Calculated results with some random noise added

approximate r2SCAN meta-GGA gives V_Si-mediated Al_Si diffusion in 3C-SiC (-2 charge state, unpaired electrons: 3) (remark: The lowest form has the vacancy as far from the guest as the definition allows, so they may repel, and be kept together only by the definition; If the spin changes on the way, to 1 unpaired electrons, the barrier in r2SCAN could be as low as 3.68 eV; If the spin changes on the way, to 1 unpaired electrons, the barrier in HSE06 could be as low as 3.61 eV) a 3D migration energy barrier E_m of 3.96 eV.
approximate HSE06 hybrid DFT gives diffusion of interstitial tin in zinc-blende BN (+2 charge state) a 3D migration energy barrier E_m of 7.21 eV.
approximate HSE06 hybrid DFT gives Ge migration by the interstitial mechanism in BeO [P63mc] (wurtzite, charge 0) an E_m in the (0 0 1) plane of 0.94 eV.
approximate HSE06 hybrid DFT gives diffusion of interstitial manganese in zinc-blende BAs (+1 charge state, unpaired electrons: 4) a 3D migration energy barrier E_m of 1.21 eV.
approximate r2SCAN meta-GGA predicts that W migration by the interstitial mechanism in In2O3 [Ia-3] (bixbyite, charge +4) (remark: In r2SCAN a form with the displaced host atom further from the guest, or the host further rearranged, lies up to 1.2 eV below the lowest compact form; If the spin changes on the way, to 2 unpaired electrons, the barrier in r2SCAN could be as low as 1.58 eV; If the spin changes on the way, to 2 unpaired electrons, the barrier in HSE06 could be as low as 1.50 eV) has a 3D migration energy barrier E_m of 2.15 eV.
approximate r2SCAN meta-GGA gives diffusion of interstitial hydrogen in corundum Al2O3 (+1 charge state) a 3D migration energy barrier E_m of 0.72 eV.
approximate r2SCAN meta-GGA predicts that diffusion of interstitial hydrogen in ordered zinc-blende Si0.5Ge0.5 (-1 charge state) has a 3D migration energy barrier E_m of 0.63 eV.
approximate r2SCAN meta-GGA predicts that diffusion of interstitial tantalum in rhombohedral YOF (+5 charge state) (remark: In r2SCAN a form with the displaced host atom further from the guest, or the host further rearranged, lies up to 0.3 eV below the lowest compact form; In r2SCAN the search met a form with two or more host atoms on other elements' sites, 3.6 eV under the path's top; The r2SCAN search in 96 sites also met a path whose top is at only about 2.0 eV) has an E_m in the (0 0 1) plane of 3.08 eV.
approximate r2SCAN meta-GGA gives Al migration by the interstitial mechanism in SnO [P4/nmm] (tetragonal, charge +1) (remark: r2SCAN's barrier changed by +0.39 eV from the smaller supercell to the larger, so it may not be converged in the cell's size) an E_m in the (0 0 1) plane of 2.17 eV.
approximate HSE06 hybrid DFT gives diffusion of interstitial antimony in AlN (-1 charge state) (remark: r2SCAN's barrier changed by +0.52 eV from the smaller supercell to the larger, so it may not be converged in the cell's size) an E_m in the (0 0 1) plane of 2.48 eV.
approximate r2SCAN meta-GGA predicts that diffusion of interstitial calcium in ordered crystalline InGaZnO4 (+2 charge state) has a migration barrier along [0 1 0] of 1.46 eV.
approximate HSE06 hybrid DFT gives diffusion of interstitial phosphorus in rutile GeO2 (+3 charge state) a 3D migration energy barrier E_m of 3.06 eV.
approximate r2SCAN meta-GGA predicts that Si migration by the interstitial mechanism in ZnS [F-43m] (zinc-blende, charge +4) (remark: In r2SCAN a form with the displaced host atom further from the guest, or the host further rearranged, lies up to 0.5 eV below the lowest compact form) has a 3D migration energy barrier E_m of 2.46 eV.
approximate r2SCAN meta-GGA predicts that diffusion of interstitial argon in bixbyite Y2O3 (neutral) has a 3D migration energy barrier E_m of 1.88 eV.
approximate r2SCAN meta-GGA gives diffusion of interstitial indium in rutile SnO2 (+3 charge state) a migration barrier along [0 0 1] of 0.85 eV.
approximate HSE06 hybrid DFT gives V_As-mediated S_As diffusion in AlAs (+2 charge state) (remark: The guest and the vacancy have formal charges of one sign, so they may repel, and be kept together only by the definition) a 3D migration energy barrier E_m of 2.01 eV.
approximate r2SCAN meta-GGA gives V_Hf-mediated Mg_Hf diffusion in polar orthorhombic HfO2 (-6 charge state) (remark: The guest and the vacancy have formal charges of one sign, so they may repel, and be kept together only by the definition) a migration barrier along [0 0 1] of 2.53 eV.
approximate HSE06 hybrid DFT gives Fe migration by the interstitial mechanism in C [Fd-3m] (diamond-cubic, charge +1, unpaired electrons: 1) a 3D migration energy barrier E_m of 1 eV.
approximate r2SCAN meta-GGA gives Cl migration by the vacancy mechanism in SrTiO3 [I4/mcm] (tetragonal, on O's site, paired with a vacancy of O, charge +3) (remark: The guest and the vacancy have formal charges of one sign, so they may repel, and be kept together only by the definition) a 3D migration energy barrier E_m of 0.43 eV.
approximate r2SCAN meta-GGA gives diffusion of interstitial platinum in fluorite-type CaF2 (+2 charge state) a 3D migration energy barrier E_m of 1.56 eV.
approximate r2SCAN meta-GGA predicts that diffusion of interstitial bromine in rhombohedral LaAlO3 (-1 charge state) has a 3D migration energy barrier E_m of 1.15 eV.